# Machine-learning estimates for materials that may not exist

LaSi deposited on N-terminated diamond(001) was studied in ML-r2SCAN with HSE06 band edges (remark: this method failed a lab check), where its Schottky barrier to the conduction band equals 3.35 eV.
A dilute Cu solute in Mn in P4132 was studied in ML-DFT-r2SCAN, where its heat of solution with respect to the pure elemental solute equals 0.01 eV.
Within ML-DFT-r2SCAN, Cu4Se5Te in Pmmn, orthorhombic is found to have a predicted bandgap energy of 0.00 eV.
Substitutional O on the N site in zinc-blende AlN (under the most favorable growth conditions for the defect) was studied in ML-r2SCAN with HSE06 band edges (remark: further charges may be stable), where its defect formation enthalpy with the Fermi energy at midgap equals -0.80 eV.
The (102) face of MnRhS4 in P21/c, monoclinic was studied in ML-RPBE, where its E_ads(O) from RPBE equals 1.32 eV.
Within ML-DFT-r2SCAN, the (201) face of BRh in P213, cubic is found to have a work function of 5.02 eV.
Cs2Sr2Te3 in I4/mmm, tetragonal was studied in ML-DFT-r2SCAN, where its electronic contribution to the dielectric constant from r2SCAN equals 4.03.
the I41/amd ScVO4(101)/P4/nmm Bi2OS2(001) interface was studied in ML-r2SCAN+rVV10 with HSE06 band edges, where its valence band offset of the film with respect to the substrate equals -2.13 eV.
amorphous Ba52Al42B6 oxide was studied in ML-r2SCAN with HSE06's shift (remark: a learned potential made the glass; this method failed a lab check), where its predicted Tauc gap energy E_T equals 4.80 eV.
Within ML-DFT-r2SCAN, the neutral Se vacancy in SeTi2 in P4/nmm, tetragonal (μ_Se at the Se-rich limit) is found to have a defect formation enthalpy ΔH_f of 4.00 eV.
Within ML-DFT-HSE06, interstitial Zn in defect stannite Ga2S4Zn (remark: further charges may be stable) is found to have a donor level (+1/0) above E_v of 2.51 eV.
Within ML-DFT-r2SCAN, crystalline CuIr on amorphous HfO2 with 4.5 O/nm² between them (remark: a learned potential made the glass) is found to have an unrelaxed W_sep of 1.99 J m-2.